Approximate values from a learned model for materials that may not exist (not first-principles results).

Q: What does ML-r²SCAN give for a (10-14)-oriented La6Mg4O13 surface in R3m?
A: The surface energy σ is 1.06 J/m².

Q: What does ML-r2SCAN+U give for NiPdF6 in R-3 (remark: without LO-TO splitting)?
A: The highest phonon wavenumber at q = 0 (without LO–TO splitting) is 588 cm^-1.

Q: What does ML-r²SCAN give for the (210) surface of Fr2B12H12 in Fm-3?
A: The ionization potential (IP) is 7.01 eV.

Task: estimate the ML-r2SCAN+rVV10 result for the (100) surface of Cd3BeS4 in I-42m.
Answer: surface energy σ 0.68 J/m²